These calculated values have been blurred a little, so none is exact.

The table lists the approximate DFT-HSE06 metastable transition level (−6/−7) below E$_{c}$ for the (V$_\text{Hf}$–W$_\text{Hf}$) defect complex in Hf1 O4 Zr1 (Pc, #7, chemically ordered alloy) (remark: some electrons of W_Hf–v_Hf(-7) may be the host's own; W_Hf–v_Hf(-7) may not be converged; W_Hf–v_Hf can rearrange into a lower defect; a level of W_Hf–v_Hf may be missing) as about 0.2 eV.
Property: migration barrier in the (0 0 1) plane; system: Co migration by the interstitial mechanism in ZnO (P63mc, wurtzite, charge +2, unpaired electrons: 3); approximate DFT-r2SCAN value: about 0.1 eV.
The predicted W$_{sep}$ for AlInP$_{2}$(112) [zincblende (110)] on CaNb$_{2}$O$_{6}$(100), using approximate r2SCAN+rVV10, is 0.54 J/m^2.
Evaluating the E$_{c}$(film) - E$_{c}$(substrate) for Te(10$\bar{1}$0) grown on CsAu(100) with approximate r2SCAN+rVV10 with HSE06 band edges gives -0.12 eV.
For reference, the approximate DFT-HSE06 migration energy (E$_{m}$) for three-dimensional transport for Cr$_\text{i}$ diffusion in anatase TiO$_{2}$ (q=+3, unpaired electrons: 3) is about 1.11 eV.
